Surrogate-model predictions

monoclinic Ta6S(10-1) deposited on cubic boron nitride (110) by ML-estimated r2SCAN+rVV10 (remark: this method failed a lab check: work of separation) -> work per unit area to separate the interface into two free surfaces 2.1 J m-2
P-62m Pt2Ge(10-10) on Fm-3m Pd(111) by ML-estimated r2SCAN+rVV10 -> work per unit area to separate the interface into two free surfaces 3.5 J m-2
body-centered cubic sodium(110) deposited on orthorhombic barium iodide (101) by ML-estimated r2SCAN+rVV10 (remark: this method failed a lab check: work of separation) -> work per unit area to separate the interface into two free surfaces 0.3 J m-2
body-centered cubic sodium(100) deposited on orthorhombic RbO(001) by ML-estimated r2SCAN+rVV10 (remark: this method failed a lab check: work of separation) -> work per unit area to separate the interface into two free surfaces 0.1 J m-2
hexagonal tantalum disilicide (10-11) deposited on cubic lanthanum antimonide (100) by ML-estimated r2SCAN+rVV10 -> work per unit area to separate the interface into two free surfaces 1.6 J m-2
tetragonal MnIr(101) deposited on cubic indium antimonide (100) by ML-estimated r2SCAN+rVV10 (remark: this method failed a lab check: work of separation) -> work per unit area to separate the interface into two free surfaces 2.1 J m-2
Pm-3m FeNi3(111) on R-3m YOF(0001) by ML-estimated r2SCAN+rVV10 (remark: this method failed a lab check: work of separation) -> work per unit area to separate the interface into two free surfaces 0.6 J m-2
cubic HfRu(110) deposited on hexagonal cobalt(10-11) by ML-estimated r2SCAN+rVV10 -> work per unit area to separate the interface into two free surfaces 4.6 J m-2
orthorhombic platinum monogermanide (101) deposited on rhombohedral Ba2PCl(0001) by ML-estimated r2SCAN+rVV10 (remark: this method failed a lab check: work of separation) -> work per unit area to separate the interface into two free surfaces 0.6 J m-2
cubic YPd3(110) deposited on β-BaCu4S3(011) by ML-estimated r2SCAN+rVV10 (remark: this method failed a lab check: work of separation) -> work per unit area to separate the interface into two free surfaces 1.9 J m-2
orthorhombic iridium monosilicide (011) deposited on hexagonal AuSn(10-10) by ML-estimated r2SCAN+rVV10 -> work per unit area to separate the interface into two free surfaces 2.1 J m-2
interface between iridium(001) and molybdenum disilicide-type molybdenum disilicide (101) by ML-estimated r2SCAN+rVV10 (remark: this method has passed no lab check, and failed one on pairs that react) -> reversible work per unit area to separate the interface into two free surfaces 5.1 J m-2